Learned estimates of DFT results for materials that may not exist (not first-principles results):

Q: What does ML-HSE06 + spin-orbit coupling give for GaP/In0.5Ga0.5P on AlP(001) (remark: this method failed a lab check)?
A: The conduction band discontinuity ΔE$_{c}$ (positive if higher in In$_{0.5}$Ga$_{0.5}$P) is -0.07 eV.

Task: estimate the ML-HSE06 + spin-orbit coupling result for the In$_{0.4375}$Al$_{0.5625}$As$_{0.625}$P$_{0.375}$–InGaAs (In content 25%) heterointerface grown on GaAs(110) (remark: this method failed a lab check).
Answer: conduction band discontinuity ΔE$_{c}$ (positive if higher in In$_{0.25}$Ga$_{0.75}$As) -0.29 eV

Task: estimate the ML-HSE06 + spin-orbit coupling result for the AlAs–In$_{0.5625}$Al$_{0.375}$Ga$_{0.0625}$P heterointerface grown on AlAs(001) (remark: this method failed a lab check).
Answer: conduction band discontinuity ΔE$_{c}$ (positive if higher in In$_{0.5625}$Al$_{0.375}$Ga$_{0.0625}$P) 0.12 eV

Task: estimate the ML-HSE06 + spin-orbit coupling result for the CdSeTe (Te content 6.25%)–AlGaSb (Al content 75%) heterointerface grown on AlSb(001) (remark: this method failed a lab check).
Answer: conduction band discontinuity ΔE$_{c}$ (positive if higher in Al$_{0.75}$Ga$_{0.25}$Sb) 1.23 eV